Machine-learning estimates for real and hypothetical materials (not calculations)

We ran ML-PBEsol on V$_{\mathrm{Ga}}^{×}$ in Zr$_{20}$Ga$_{6}$C$_{15}$ [#38] (Ga-rich) and found that its formation energy is 1.5 eV.
We ran ML-r2SCAN on dilute-limit Nb incorporation in Pd and found that its heat of solution from its element is -2.6 eV.
When 1L-GeSe contacted by Cu (100) is calculated with ML-r²SCAN+rVV10, the unrelaxed work of separation is 1.3 J/m².
We ran ML-r2SCAN on BaNbGe3 [P-43m] and found that its bulk modulus is 77 GPa.
We ran ML-r²SCAN, quasi-harmonic to first order on Nb7Ge3C2 [Immm] and found that its mean linear thermal expansion at 300 K by r2SCAN is 7 10⁻⁶/K.
We ran ML-r2SCAN on Al$_{2}$Ti$_{2}$Ca [#139] (remark: without LO-TO splitting) and found that its highest zone-center phonon frequency is 331 cm-1.
We ran ML-r²SCAN+rVV10 with HSE06 band edges on a RuAl (110) coating on CuAlO$_{2}$ (01−12) (delafossite type) and found that its electron barrier is 1.9 eV.
We ran ML-r²SCAN with HSE06 band edges on a RhPb$_{2}$/β-Ga$_{2}$O$_{3}$ (001) Schottky junction (remark: this method failed a lab check) and found that its electron barrier is 0.8 eV.
When AlCa$_{2}$Ba [#99] is calculated with ML-r2SCAN, the bulk modulus is 20 GPa.
When TeLaGe2 [Pnma] is calculated with ML-r2SCAN, the plasma frequency is 2.6 eV.
When a CoSi/β-Ga$_{2}$O$_{3}$ (100) Schottky junction is calculated with ML-r²SCAN with HSE06 band edges (remark: this method failed a lab check), the electron barrier is 0.3 eV.
When MgSiAs$_{2}$ (110) deposited on Al (111) is calculated with ML-r²SCAN+rVV10 (remark: this method failed a lab check), the work of separation is 1.1 J/m².